Crystal; Space group; Method; L*
AgMgZnAl; P4mm, #99; ML-DFT-r2SCAN; 91.9